Surrogate-model predictions

Migration of interstitial gold in MgO (space group Fm-3m) (rock-salt, charge +3) was studied in ML-r2SCAN, where its long-range migration barrier equals 1.51 eV.
A complex of a nitrogen atom occupying an oxygen site and a N_i interstitial in α-quartz SiO2 was studied in estimated HSE06 (remark: shallow levels aren't counted), where its ε(+1/0) measured down from the conduction band edge equals 5.04 eV.
Within surrogate HSE06, Si replacing a Zn atom beside a Re atom occupying a Zn site in wurtzite ZnO is found to have a binding energy for E_F pinned at mid-gap of -1.66 eV.
The P_N substitutional defect directly beside B substituting for N in bulk hexagonal BN was studied in estimated HSE06 (remark: shallow levels aren't counted), where its 0/-1 thermodynamic level (from VBM) equals 3.73 eV.
P substituting for C adjacent to vanadium substituting for C in 4H-silicon carbide was studied in ML-hybrid DFT (HSE06) (remark: shallow levels aren't counted), where its donor level (+1/0) above Ev equals 2.29 eV.
Within ML-predicted HSE06, S substituting for O beside a Ga atom occupying a Sn site in rutile SnO2 (space group P42/mnm) (remark: shallow levels aren't counted) is found to have a +5/+3 charge-state transition energy above the VBM of 0.96 eV.
A defect pair of a vanadium interstitial defect and an O-for-F substitution in cubic CaF2 (space group Fm-3m) was studied in estimated HSE06, where its binding energy E_b (energy cost of separating the pair) for O_{F}^1+ + vanadium_{i}^2+ ⇌ (O_{F}-vanadium_{i})^3+ equals -0.69 eV.
A complex of a vacancy on the oxygen site and interstitial copper in α-Al2O3 was studied in ML-estimated HSE06 (remark: shallow levels aren't counted), where its depth of the +1/0 level below the CBM equals 1.38 eV.